Calculated results with some random noise added

At the approximate HSE06 level, S on O's site next to a vacancy of Hf in monoclinic HfO2 (space group P21/c) (remark: the host may rearrange around S_O–v_Hf(+4); S_O–v_Hf(0) can rearrange into a lower defect; S_O–v_Hf can rearrange into a lower defect) shows a (+4/0) thermodynamic transition level above the valence band edge of 1.9 eV.